Learned estimates of DFT results for real and hypothetical materials (not first-principles results)

TiAl (001)/In (110) by ML-r2SCAN+rVV10 (remark: this method failed a lab check) → work of separation (WoS) 3.0 J m⁻²